Estimates for ideal, clean interfaces

1. Pd3S(001)/tetragonal MoO2(101) junction: ML-r²SCAN+rVV10 work of separation 1.67 J/m²